formula & space group & method & asymptotic Curie temperature [K] \\
\hline
PaCrBa₂Te₆ & P2₁/c & ML-r2SCAN meta-GGA & 18 \\
MnSrPF & P4/nmm & ML-r2SCAN meta-GGA & -2423 \\
Ti₂Fe₃La₃Ba₂O₁₅ & P1 & ML-r2SCAN meta-GGA & -671 \\
La7Fe13Si14Ni7Pd & I-4m2 & ML-r2SCAN meta-GGA & 194 \\